Machine-learning estimates for possibly hypothetical materials:

We ran ML-r²SCAN+rVV10 with HSE06 band edges on the interface between titanium aluminide (101) and yttrium oxyfluoride (0001) and found that its n-type barrier height is 2.1 eV.
When the interface between nickel (001) and bismuth oxide (−101) is calculated with ML-r²SCAN+rVV10 with HSE06 band edges, the n-type barrier height is 1.5 eV.
When the interface between nickel monoaluminide (110) and rutile-structured germanium dioxide (101) is calculated with ML-r²SCAN+rVV10 with HSE06 band edges, the n-type barrier height is 0.5 eV.
We ran ML-r²SCAN+rVV10 with HSE06 band edges on K(110) on LiF(001) (rock salt structure) and found that its n-type barrier height is 4.2 eV.
We ran ML-r²SCAN+rVV10 with HSE06 band edges on the interface between palladium (001) and lithium gallate (010) and found that its n-type barrier height is 2.1 eV.
When the interface between titanium (0001) and niobium pentoxide (111) is calculated with ML-r²SCAN+rVV10 with HSE06 band edges, the n-type barrier height is 0.3 eV.
When CuPd(110) on Li2SiO3(100) (lithium metasilicate structure) is calculated with ML-r²SCAN+rVV10 with HSE06 band edges, the n-type barrier height is 3.7 eV.
When the interface between nickel (111) and beryllium aluminate (100) is calculated with ML-r²SCAN+rVV10 with HSE06 band edges, the n-type barrier height is 5.2 eV.
When the interface between nickel (111) and zinc blende-structured boron nitride (110) is calculated with ML-r²SCAN+rVV10 with HSE06 band edges, the n-type barrier height is 3.1 eV.
When the interface between cobalt (0001) and sodium fluoride (110) is calculated with ML-r²SCAN+rVV10 with HSE06 band edges, the n-type barrier height is 3.4 eV.
When Pt3Sn(111) on YF3(111) (β-YF3 structure) is calculated with ML-r²SCAN+rVV10 with HSE06 band edges, the n-type barrier height is 4.8 eV.
When Cd(0001) on Ca-ended CaZrO3(010) (orthorhombic perovskite structure) is calculated with ML-r²SCAN+rVV10 with HSE06 band edges, the n-type barrier height is 2.1 eV.
We ran ML-r²SCAN+rVV10 with HSE06 band edges on the interface between antimony (0001) and Sr-terminated strontium hafnate (010) and found that its n-type barrier height is 3.8 eV.
When Ru(0001) on CaO(001) (rock salt structure) is calculated with ML-r²SCAN+rVV10 with HSE06 band edges, the n-type barrier height is 2.8 eV.
When the interface between rhenium (0001) and thorium dioxide (111) is calculated with ML-r²SCAN+rVV10 with HSE06 band edges, the n-type barrier height is 2.3 eV.
When the interface between lanthanum (111) and strontium fluoride (111) is calculated with ML-r²SCAN+rVV10 with HSE06 band edges, the n-type barrier height is 1.8 eV.